# Predictions of a model fitted to DFT for materials that may not exist (not calculations)

crystal; symmetry; method; mean phonon frequency [1/cm]
In2HgGeTeS3; Cm; ML-r2SCAN; 150
Rb2Ni3(PO4)2(OH)2; C2/m; ML-r²SCAN+U; 560
Li3CrF6; P2_1/c; ML-r²SCAN+U; 323
La3O4Br; P4/mmm; ML-r2SCAN; 236